Estimates for ideal, clean interfaces

* K2SO4(001) [Pnma] on top of Sr3V2O8(01-12) [R-3m]: ML-predicted r2SCAN+rVV10 work of interfacial separation 0.63 J/m²
* K2Se3(110) [Cmc21] on top of ScCl3(0001) [R-3]: ML-predicted r2SCAN+rVV10 work of interfacial separation 0.17 J/m²
* Hf(0001) [P63/mmc] on top of Sr2PdO3(001) [Immm]: ML-predicted r2SCAN+rVV10 (remark: this method failed a lab check: work of separation) work of interfacial separation 1.94 J/m²
* CaIr2P2(10-10) [P3221] on top of OsSi(100) [P213]: ML-predicted r2SCAN+rVV10 work of interfacial separation 3.49 J/m²
* Zr(10-11) [P63/mmc] on top of Ho(0001) [P63/mmc]: ML-predicted r2SCAN+rVV10 work of interfacial separation 2.82 J/m²
* PdHg(101) [P4/mmm] on top of BaF2(110) [Fm-3m]: ML-predicted r2SCAN+rVV10 (remark: this method failed a lab check: work of separation) work of interfacial separation 0.33 J/m²
* FeSe2(010) [Pnnm] on top of SiC(100) [F-43m]: ML-predicted r2SCAN+rVV10 work of interfacial separation 2.47 J/m²
* Pnma Ni3B(001) on P41212 SiO2(100): ML-predicted r2SCAN+rVV10 (remark: this method failed a lab check: work of separation) work of interfacial separation 2.47 J/m²
* Pt2Ge3(201) [Pnma] on top of AuSn4(010) [Ccce]: ML-predicted r2SCAN+rVV10 work of interfacial separation 1.33 J/m²
* antifluorite-type Li2O(110)–Co(0001) interface: ML-predicted r2SCAN+rVV10 (remark: this method failed a lab check: a work of adhesion's change between two substrates) work of separation (WoS) 1.31 J/m²
* V(111) [Im-3m] on top of MnO2(100) [P42/mnm]: ML-predicted r2SCAN+rVV10 (remark: this method failed a lab check: work of separation) work of interfacial separation 5.15 J/m²
* ThRh3(110) [Pm-3m] on top of MgAu(110) [Pm-3m]: ML-predicted r2SCAN+rVV10 work of interfacial separation 3.17 J/m²
* Re(0001) on MoB(110) (α-MoB structure): ML-predicted r2SCAN+rVV10 (remark: this method has passed no lab check, and failed one on pairs that react) work of separation (WoS) 4.59 J/m²
* Ta5Ge3(101) [I4/mcm] on top of Pt2Ge(11-21) [P-62m]: ML-predicted r2SCAN+rVV10 work of interfacial separation 3.57 J/m²
* CaMg2Sb2(0001) [P-3m1] on top of Li3Sb(111) [Fm-3m]: ML-predicted r2SCAN+rVV10 work of interfacial separation 1.24 J/m²
* Hf2S(10-12) [P63/mmc] on top of CuS(0001) [P63/mmc]: ML-predicted r2SCAN+rVV10 work of interfacial separation 3.58 J/m²